Estimates for ideal, clean interfaces

## Pm-3m YMg(100)/P4/nmm CuMnAs(001)
surrogate r2SCAN+rVV10 results
separation work: 3 J/m2

## Fm-3m VN(100)/Pmc2<sub>1</sub> InGaN<sub>2</sub>(010) [wurtzite (10-10)]
surrogate r2SCAN+rVV10 results
remark: this method failed a lab check: work of separation
separation work: 1.77 J/m2

## Pm-3m HoTl(100)/Fm-3m ScB<sub>12</sub>(100)
surrogate r2SCAN+rVV10 results
separation work: 3.79 J/m2

## I4/mcm Mo<sub>2</sub>B(001)/P-3m1 MgBr<sub>2</sub>(0001)
surrogate r2SCAN+rVV10 results
remark: this method failed a lab check: work of separation
separation work: 0.32 J/m2

## Fd-3m LiGa(100)/Cmcm ZrGe<sub>2</sub>(010)
surrogate r2SCAN+rVV10 results
separation work: 1.99 J/m2

## P6<sub>3</sub>/m Nb<sub>3</sub>Se<sub>4</sub>(11-20)/P-31m CdAs<sub>2</sub>O<sub>6</sub>(10-10)
surrogate r2SCAN+rVV10 results
remark: this method failed a lab check: work of separation
separation work: 1.46 J/m2

## R32 Ni<sub>3</sub>Se<sub>2</sub>(11-20)/P-6m2 WN(10-12)
surrogate r2SCAN+rVV10 results
separation work: 4.08 J/m2

## P-6m2 MoP(0001)/F-43m GaAs(100)
surrogate r2SCAN+rVV10 results
remark: this method failed a lab check: work of separation
separation work: 3.42 J/m2

## Pbam Ti<sub>9</sub>Se<sub>2</sub>(010)/Pm-3m TiRu(110)
surrogate r2SCAN+rVV10 results
separation work: 3.15 J/m2

## Pm-3m TmIn<sub>3</sub>(110)/Fm-3m PtSn<sub>2</sub>(110)
surrogate r2SCAN+rVV10 results
separation work: 1.87 J/m2

## Fd-3m NdMg<sub>2</sub>(111)/Cmcm YGe<sub>3</sub>(001)
surrogate r2SCAN+rVV10 results
separation work: 2.16 J/m2

## I4/mmm In(101)/P2<sub>1</sub>3 CoSi(111)
surrogate r2SCAN+rVV10 results
separation work: 2.58 J/m2

## Pm-3n W(100) on Fm-3m Au(111)
surrogate r2SCAN+rVV10 results
separation work: 3.95 J/m2

## Fm-3m NbN(100)/P-6m2 GaSe(0001)
surrogate r2SCAN+rVV10 results
remark: this method failed a lab check: work of separation
separation work: 0.77 J/m2

## P3<sub>1</sub>12 V<sub>6</sub>C<sub>5</sub>(0001)/P4<sub>2</sub>/mnm MnF<sub>2</sub>(101)
surrogate r2SCAN+rVV10 results
remark: this method failed a lab check: work of separation
separation work: 1.7 J/m2

## Im-3m Na(100)/F-43m NiMnSb(111)
surrogate r2SCAN+rVV10 results
separation work: 1.1 J/m2